Machine-learning estimates, not calculations

With ML-predicted HSE06, we obtain for a single Mn interstitial directly beside an extra Si atom between lattice sites in 4H-SiC (remark: shallow levels aren't counted) a position of the +2/+1 level above the VBM of 1.21 eV.
With ML-HSE06, we obtain for In on B's site next to Li on B's site in BN (F-43m) a stabilization energy of the pair in In_B(0) + Li_B(0) → In_B–Li_B(0) of 1.12 eV.
With ML-HSE06, we obtain for C on La's site next to Ti on La's site in rhombohedral LaAlO3 (R-3c) an energy released by the reaction C_La(-4) + Ti_La(-1) → C_La–Ti_La(-5) of 0.76 eV.
With estimated HSE06, we obtain for one Si atom in place of a host Ti atom in the first coordination shell of the Fe-on-Ti substitution in rutile TiO2 (remark: shallow levels aren't counted) a +2/+1 level relative to the VBM of 0.36 eV.
Calculations on an In vacancy beside Mo on the In site in zinc-blende InP (F-43m) with ML-HSE06 (remark: shallow levels aren't counted) yield a E(+1/0) − E_VBM of 0.26 eV.
Calculations on the 0 state of Ar on interstitial sites in bixbyite Y2O3 with ML-r2SCAN yield a rate-limiting migration barrier of 1.31 eV.
Calculations on substitutional Sn on the C sublattice beside a K atom occupying a C site in C (Fd-3m) with ML-estimated HSE06 (remark: shallow levels aren't counted) yield a thermodynamic charge transition level (-2/-3) from the valence band of 5.06 eV.
Calculations on the C_i defect in the first coordination shell of a single Si vacancy in α-quartz SiO2 with ML-estimated HSE06 (remark: shallow levels aren't counted) yield a ε(-2/-3) − E_V of 7 eV.